# Estimates from a network trained on simulations for known or invented materials (not simulated directly)

## Pd₂NiMnO₆ in R3, rhombohedral
ML-r²SCAN+U results
hole mass (in the ab plane): 4.6 m_e

## PdBr2 in R-3m
ML-r²SCAN+rVV10 results
hole mass (in the ab plane): 2.48 m_e

## rhombohedral dysprosium oxide fluoride
ML-r²SCAN results
hole mass (in the ab plane): 2.33 m_e

## CsLiHgH₃S₃ in I4/mmm, tetragonal
ML-r²SCAN+rVV10 results
hole mass (in the ab plane): 2.27 m_e

## InAsO4 in P3121
ML-r²SCAN+U results
hole mass (in the ab plane): 10.2 m_e

## CeMnF₄ in P3m1, trigonal
ML-r²SCAN+U results
hole mass (in the ab plane): 46 m_e

## Cs₃Ca₈I₄N₃Cl₆ in I4/mmm, tetragonal
ML-r²SCAN+rVV10 results
hole mass (in the ab plane): 1.74 m_e

## Rb₃Li₃Te₃As₄ in R-3m, rhombohedral
ML-r²SCAN+rVV10 results
hole mass (in the ab plane): 0.64 m_e